Estimates, from a fitted model

Columns: ML-estimated Debye temperature [K]; ML-estimated bulk modulus [GPa]; ML-estimated formation enthalpy [eV per atom]; ML-estimated thermal conductivity [W/(m K)]; ML-estimated temperature of fusion [K]
hexagonal Laves phase YRu2: 264 170 -0.26 13.7 2020
Au0.96Zn0.04: 162 170 0.00 162 1238
Na2IrO4: 331 53 -1.28 3.30 951
Y5(GeP)2: 338 80 -1.30 2.64 2013
Y0.99Eu0.01SbPt: 280 120 -1.30 2.47 1974
HoMo4: 323 180 0.01 50 2235
Y3ZrSb5: 265 73 -1.09 10.2 1887
NbNi2Pb: 173 150 -0.12 12.2 1436
GdRhO3: 414 190 -2.45 4.78 2019
CeFeAsO0.95F0.05: 314 90 -1.97 3.49 1841
Cd41Ge8: 163 54 0.02 33.8 529
In0.75Mg0.25: 161 41 -0.11 87 601
NaEr0.99Ga0.01Ge: 275 51 -0.60 1.54 1451
AlFeVB2: 733 190 -0.55 17.0 1867
Zr0.96Hf0.04S3 [P21/m]: 297 46 -1.60 4.77 1529
Zr0.97Er0.03As1.4Se0.5: 350 110 -1.12 3.71 1753
BaLaCoO4: 360 110 -2.73 2.18 1797
Lu0.6Yb0.4CdCu4: 263 110 -0.22 38.8 1172
LaS2P1.76Ge0.24: 304 52 -1.35 1.53 1430
Nb3Cu [Pm-3n, no. 223]: 313 190 0.00 13.4 1694
La2Ru2S7: 316 90 -1.40 1.98 1542
Be3Rh: 633 160 -0.44 52 1910
HSn4: 171 36 0.04 21.5 424
Nb3Zn0.25Cd0.75: 259 160 0.02 13.5 1666